According to ML-r2SCAN, the (0 1 0) facet of Yb4Ga8Ni3Pd intermetallic [Cmcm, No. 63] has an average surface stress (fxx + fyy)/2 (positive in tension) of 0.58 N/m. At the ML-r2SCAN level, the (1 1 0) facet of RbPd2 intermetallic [Fd-3m, No. 227] shows an average surface stress (fxx + fyy)/2 (positive in tension) of 0.67 N/m. According to ML-r2SCAN+rVV10, the (001) surface of Ca9In2Ga4As12 [P212121] has an average surface stress (fxx + fyy)/2 (positive in tension) of 0.02 N/m. According to ML-r2SCAN, the (1 1 1) facet of AgZn3 intermetallic [Pm-3m, No. 221] has an average surface stress (fxx + fyy)/2 (positive in tension) of 2.27 N/m. According to ML-r2SCAN, the (111) surface of Bi2NbGe [Fm-3m] has an average surface stress (fxx + fyy)/2 (positive in tension) of 1.26 N/m. At the ML-r2SCAN level, the (3 1 1) facet of barium copper fluoride (Ba2CuF6) [Cmce, No. 64] shows an average surface stress (fxx + fyy)/2 (positive in tension) of 0.53 N/m. At the ML-r2SCAN level, the (11-22) facet of magnesium chromium sulfide (Mg3CrS5) [P63/mcm, No. 193] shows an average surface stress (fxx + fyy)/2 (positive in tension) of 0.51 N/m. At the ML-r2SCAN level, the (0 0 1) facet of calcium molybdenum oxide (Ca5Mo2O7) [P-1, No. 2] shows an average surface stress (fxx + fyy)/2 (positive in tension) of 0.78 N/m. At the ML-r2SCAN level, the (1 0 1) facet of MgNi2Ga2 intermetallic [P4/nmm, No. 129] shows an average surface stress (fxx + fyy)/2 (positive in tension) of 1.10 N/m. At the ML-r2SCAN level, the (1 1 0) facet of LaMgRu4 intermetallic [F-43m, No. 216] shows an average surface stress (fxx + fyy)/2 (positive in tension) of 1.75 N/m. According to ML-r2SCAN+rVV10, a (0 0 1)-oriented Sr5Sb3F surface [I4/mcm, No. 140] has an average surface stress (fxx + fyy)/2 (positive in tension) of -0.14 N/m. According to ML-r2SCAN, the (1 0 1) facet of lithium aluminum niobium nitride (LiAl2NbN4) [P2/m, No. 10] has an average surface stress (fxx + fyy)/2 (positive in tension) of -0.15 N/m. According to ML-r2SCAN+rVV10, a (0 1 0)-oriented ordered Cd0.5Zn0.5Se surface [Pmn21, No. 31] has an average surface stress (fxx + fyy)/2 (positive in tension) of 0.29 N/m. At the ML-r2SCAN level, the (0 0 1) facet of thulium tungsten carbide (Tm2W2C3) [C2/m, No. 12] shows an average surface stress (fxx + fyy)/2 (positive in tension) of 1.23 N/m. At the ML-r2SCAN level, a (01-11)-oriented lanthana surface [P-3m1, No. 164] shows an average surface stress (fxx + fyy)/2 (positive in tension) of 1.48 N/m. At the ML-r2SCAN level, the (1 0 0) facet of strontium scandium germanide (Sr2ScGe) [P21/m, No. 11] shows an average surface stress (fxx + fyy)/2 (positive in tension) of 0.60 N/m. According to ML-r2SCAN, the (0 1 0) facet of La3Mg3In intermetallic [Cmcm, No. 63] has an average surface stress (fxx + fyy)/2 (positive in tension) of 0.57 N/m. At the ML-r2SCAN+rVV10 level, the (1 0 -1) facet of lithium radium indium sulfide (LiRa2InS4) [P21/m, No. 11] shows an average surface stress (fxx + fyy)/2 (positive in tension) of 0.18 N/m. At the ML-r2SCAN level, the (0 0 1) facet of Ti6TaMo2 intermetallic [C2/m, No. 12] shows an average surface stress (fxx + fyy)/2 (positive in tension) of 1.52 N/m. According to ML-r2SCAN+rVV10, a (0 0 1)-oriented K2Cu2P2Se6 surface [C2/c, No. 15] has an average surface stress (fxx + fyy)/2 (positive in tension) of 0.08 N/m. According to ML-r2SCAN, the (010) surface of NaCuZr2Cl11 [P-1] has an average surface stress (fxx + fyy)/2 (positive in tension) of -0.01 N/m. At the ML-r2SCAN+rVV10 level, the (010) surface of Cs3Sr9Sc6AgO4 [Cmcm] shows an average surface stress (fxx + fyy)/2 (positive in tension) of 0.16 N/m. According to ML-r2SCAN, the (101) surface of Zr4TiGe5 [I4/mmm] has an average surface stress (fxx + fyy)/2 (positive in tension) of 1.48 N/m. At the ML-r2SCAN level, a (1 0 0)-oriented LaSi4B4 surface [P42/n, No. 86] shows an average surface stress (fxx + fyy)/2 (positive in tension) of 0.51 N/m. At the ML-r2SCAN level, the (10-10) facet of Mn3Cu10 intermetallic [P63/mmc, No. 194] shows an average surface stress (fxx + fyy)/2 (positive in tension) of 1.35 N/m. According to ML-r2SCAN, the (100) surface of CaSrNi4 [F-43m] has an average surface stress (fxx + fyy)/2 (positive in tension) of 1.54 N/m. According to ML-r2SCAN, the (1 1 1) facet of Er3Al5 intermetallic [Cmcm, No. 63] has an average surface stress (fxx + fyy)/2 (positive in tension) of 0.86 N/m. According to ML-r2SCAN, the (1 1 0) facet of yttrium scandium phosphide (YScP2) [P4/mmm, No. 123] has an average surface stress (fxx + fyy)/2 (positive in tension) of 1.55 N/m. According to ML-r2SCAN+rVV10, a (1 0 0)-oriented ordered GeTe0.3S0.7 surface [Pbcn, No. 60] has an average surface stress (fxx + fyy)/2 (positive in tension) of 0.23 N/m. According to ML-r2SCAN+rVV10, the (112) surface of Li2GdSiN3 [C2/m] has an average surface stress (fxx + fyy)/2 (positive in tension) of 0.62 N/m. According to ML-r2SCAN, a (1 0 0)-oriented Ag2HgGeS4 surface [Pmn21, No. 31] has an average surface stress (fxx + fyy)/2 (positive in tension) of 0.13 N/m. At the ML-r2SCAN level, a (1 0 0)-oriented tin dioxide surface [Pna21, No. 33] shows an average surface stress (fxx + fyy)/2 (positive in tension) of 0.26 N/m.